Estimates, from a fitted model

# ML-estimated thermal conductivity κ [W/m·K]; ML-estimated bulk modulus [GPa]; ML-estimated linear thermal expansion coefficient [10⁻⁶/K]; ML-estimated enthalpy of formation [eV/atom]; ML-estimated Debye temperature [K]
Li0.94Ag0.06AlS2 = 4.05 48.5 10.3 -1.5 400
Zr1.12Rh0.0784Ir0.9016Sb0.9 = 6.4 158 7.2 -1.0 290
RbLi2Ru3 (Pnma) = 15.1 53 21.0 0.19 220
Cs4Ca6S13 = 1.35 31.7 21.1 -1.7 240
TiCo0.03Ni0.97O3 = 5.1 190 9.7 -2.5 600
Ba2Ti0.15Te0.85P2O9 = 1.73 58 12.0 -2.7 330
CaFe4P12 = 9.2 148 9.0 -0.53 690
Ta4AgBiSO11 = 1.53 168 5.7 -2.4 360
Zr0.65Ti0.35CoSb = 12.3 132 8.6 -0.73 400
YbCuSeO = 1.90 93 15.3 -2.0 240
Cs3Sm2I6Cl3 = 0.398 13.6 31.9 -2.0 120
CuP3 = 6.4 80 8.2 -0.16 430
ZnSnP1.3Sb0.7 = 2.97 65 7.7 -0.22 300
CdP = 2.34 66 11.0 -0.17 260
YRu10.8Ir1.2Sn6 = 2.95 188 9.6 -0.20 310
Ge0.93Sn0.07 = 9.6 71 6.4 -0.01 340
Y3Tl5Cr10S22 = 1.58 74 10.4 -1.1 280
Gd2In0.85Sn0.15 = 3.68 51 14.0 -0.54 190
Yb3Ga5O12 = 5.9 179 7.4 -2.9 510
Tb0.3Er0.7AsO4 = 6.4 138 5.2 -2.7 430
K2Ga3AgSe6 = 0.71 27.7 19.3 -0.9 190
Zn0.94Cr0.06S = 7.3 76 7.0 -1.0 330
Sb2Y3Cl15 = 0.75 16.3 24.1 -1.9 180
Zr0.72Hf0.4Rh0.98Sb0.9 (F-43m) = 7.4 141 7.9 -1.1 310
Sc2Tc2O7 = 5.0 194 7.8 -2.7 590
LiY0.32Lu0.68F4 = 3.94 85 13.6 -4.0 370
LaAl8V4 = 5.1 112 11.0 -0.31 520
Hg0.2Zn0.8S = 2.18 72 6.6 -0.9 280
CuAs2 = 12.7 83 12.3 -0.07 300
Cs4SrSnH2O6 = 0.64 33.5 21.0 -1.9 210
Zr0.86Ti0.14CoSb = 11.3 133 8.6 -0.76 390
Cd0.94Mg0.06Se = 3.90 53 4.0 -0.76 180